| formula | functional | remark | shift in threshold voltage [V] |
|---|---|---|---|
| amorphous SiO2/HfO2 with an oxide layer of 75% V and 25% Dy | ML-r2SCAN meta-GGA | a learned potential made the glass; this method failed a lab check; the HfO2 is largely crystalline | -0.215 |
| a-SiO₂/a-HfO₂ (oxide layer: 50% W + 50% Mg) | ML-r2SCAN meta-GGA | a learned potential made the glass; this method failed a lab check; the HfO2 is largely crystalline | -0.208 |
| stack with a mixed oxide of beryllium (50%) and tin (50%) between amorphous SiO₂ and amorphous HfO₂ at a coverage of 3.6×10¹⁴ cations/cm² | ML-r2SCAN meta-GGA | a learned potential made the glass; this method failed a lab check; the HfO2 is largely crystalline | 0.024 |
| a-SiO₂/a-HfO₂ (oxide layer: 75% Th + 25% La) | ML-r2SCAN meta-GGA | a learned potential made the glass; this method failed a lab check; the HfO2 is largely crystalline | -0.457 |
| a-SiO₂/a-HfO₂ (oxide layer: 50% Gd + 50% Ho) | ML-r2SCAN meta-GGA | a learned potential made the glass; this method failed a lab check; the HfO2 is largely crystalline | -0.389 |
| a-SiO₂/a-HfO₂ (oxide layer: 75% Nd + 25% Ge) | ML-r2SCAN meta-GGA | a learned potential made the glass; this method failed a lab check; the HfO2 is largely crystalline | -0.460 |
| a-SiO₂/a-HfO₂ (oxide layer: 75% Al + 25% Ta) | ML-r2SCAN meta-GGA | a learned potential made the glass; this method failed a lab check; the HfO2 is largely crystalline | 0.147 |
| a-SiO₂/a-HfO₂ (oxide layer: 75% V + 25% Ba) | ML-r2SCAN meta-GGA | a learned potential made the glass; this method failed a lab check; the HfO2 is largely crystalline | -0.594 |